{"formula": "trigonal BaMgAu2Zn2 intermetallic", "sg": "P-3m1, trigonal", "xc": "ML-r2SCAN", "bulk modulus B [GPa]": 61}